Machine-learning estimates, not calculations

{"formula": "litharge-type SnO", "case": "Ag_Sn-Y_Sn pair", "xc": "estimated HSE06", "binding energy (positive if they attract) (Fermi level at the conduction band's bottom) [eV]": 0.31}
{"formula": "hafnon (HfSiO4)", "case": "Ti_Si substitutional defect paired with one Co atom in an interstitial position at nearest-neighbour distance", "xc": "estimated HSE06", "pair binding energy for a Fermi level at the conduction band's bottom [eV]": 0.23}
{"formula": "zinc-blende AlAs", "sg": "F-43m", "case": "C on As's site next to Mn on Al's site", "xc": "ML-estimated HSE06", "binding energy (positive if they attract) (Fermi level at the conduction band's bottom) [eV]": -0.41}
{"formula": "zircon, ZrSiO4", "case": "complex of B substituting for Zr and Y substituting for Si", "xc": "surrogate HSE06", "energy lowering upon pairing, B_Zr(+1) + Y_Si(+1) → B_Zr–Y_Si(+2) [eV]": 2.04}
{"formula": "zinc-blende ZnS", "case": "complex of Ag occupying one Zn site and the P_S substitutional defect at nearest-neighbour separation", "xc": "ML-predicted HSE06", "energy lowering upon pairing, Ag_Zn(+1) + P_S(+1) → Ag_Zn–P_S(+2) [eV]": 0.75}
{"formula": "4H-SiC", "sg": "P63mc", "case": "Br on Si's site next to vanadium (V, which isn't a vacancy) on Si's site", "xc": "ML-hybrid DFT (HSE06)", "E_bind (energy cost of separating the pair) for (Br_Si-vanadium_Si)[2+] formed from Br_Si[2+] + vanadium_Si[0] [eV]": 0.59}
{"formula": "Hf0.5Zr0.5O2 in hafnia's polar orthorhombic form, with Hf and Zr in alternate (001) planes", "case": "Al on Hf's site next to interstitial Co", "xc": "estimated HSE06", "neutral complex dissociation energy [eV]": 3.97}
{"formula": "monoclinic HfO2", "case": "single N atom replacing O next to the N_O substitutional defect", "xc": "estimated HSE06", "complex binding energy for total charge +1 [eV]": 2.34}
{"formula": "zinc-blende SiGe", "sg": "F-43m", "case": "C_i-N_i complex, an ordered alloy", "xc": "surrogate HSE06", "binding energy (positive if they attract) (Fermi level at mid-gap) [eV]": 2.11}
{"formula": "cubic Y2O3", "case": "Ga_O-Hf_Y pair", "xc": "estimated HSE06", "association energy for Ga_O(-1) + Hf_Y(0) → Ga_O–Hf_Y(-1) [eV]": 0.88}
{"formula": "crystalline InGaZnO4, with Ga and Zn ordered in rows", "case": "W at a site normally held by In as a nearest neighbour of the Nb_Ga substitutional defect", "xc": "estimated HSE06", "binding energy associated with Nb_Ga(+2) + W_In(+1) + e⁻ → Nb_Ga–W_In(+2) [eV]": -0.29}
{"formula": "wurtzite GaN", "case": "extra, interstitial nitrogen atom beside substitutional bromine on the nitrogen sublattice", "xc": "estimated HSE06", "binding energy (positive if they attract) (Br_N(+2) + N_i(+1) → Br_N–N_i(+3)) [eV]": -2.31}
{"formula": "rock-salt MgO", "case": "Li substituting for Mg in the first coordination shell of the Ca_Mg substitutional defect", "xc": "ML-estimated HSE06", "complex binding energy for total charge -1 [eV]": 0.08}
{"formula": "zinc-blende GaP", "sg": "F-43m", "case": "nearest-neighbour pair of the Y_Ga substitutional defect and a single Ti atom replacing Ga", "xc": "ML-HSE06", "defect-pair binding energy for Ti_Ga(-1) + Y_Ga(0) → Ti_Ga–Y_Ga(-1) [eV]": 0.08}
{"formula": "h-BN", "sg": "P63/mmc", "case": "F_i interstitial beside an I_N substitution", "xc": "ML-estimated HSE06", "energy lowering upon pairing, I_N(0) + F_i(-1) → I_N–F_i(-1) [eV]": 1.16}
{"formula": "diamond cubic Si", "sg": "Fd-3m", "case": "interstitial Cu next to interstitial H", "xc": "surrogate HSE06", "pair binding energy (Cu_i(+1) + H_i(-1) → Cu_i–H_i(0)) [eV]": 1.29}
{"formula": "rutile TiO2", "case": "single F atom replacing O paired with the Se_O substitutional defect at nearest-neighbour distance", "xc": "ML-predicted HSE06", "binding energy of the +3 complex [eV]": 0.06}
{"formula": "α-quartz SiO2", "case": "complex of As substituting for Si and an extra, interstitial Li atom", "xc": "estimated HSE06", "binding energy (positive if they attract) (Fermi level at the conduction band's bottom) [eV]": 0.74}
{"formula": "In0.5Ga0.5As, with In and Ga in alternate (001) planes (the real alloy is mostly random)", "case": "Sn_In substitution paired with Ta in place of one Ga atom", "xc": "ML-estimated HSE06", "binding energy of the +2 complex [eV]": -0.23}
{"formula": "hexagonal La2O3", "case": "nearest-neighbor pair of interstitial N and Ca replacing a La atom", "xc": "ML-predicted HSE06", "charge-neutral pair binding energy [eV]": 2.36}
{"formula": "β-Ga2O3", "sg": "C2/m", "case": "Te_O-Cl_i complex", "xc": "ML-estimated HSE06", "binding energy associated with Te_O(+4) + Cl_i(+1) → Te_O–Cl_i(+5) [eV]": -0.57}
{"formula": "monoclinic ZrO2", "sg": "P21/c", "case": "Ba on Zr's site next to C on Zr's site", "xc": "ML-estimated HSE06", "binding energy (Fermi level at mid-gap) [eV]": 1.48}
{"formula": "alpha-quartz GeO2", "sg": "P3121", "case": "Be in place of one Ge atom paired with a H interstitial", "xc": "surrogate HSE06", "binding energy of the +1 complex [eV]": 1.01}
{"formula": "zinc-blende ZnSe", "case": "Ga on the Se sublattice directly beside the F interstitial", "xc": "ML-estimated HSE06", "reaction energy gain for Ga_Se(0) + F_i(-1) → Ga_Se–F_i(-1) [eV]": 0.45}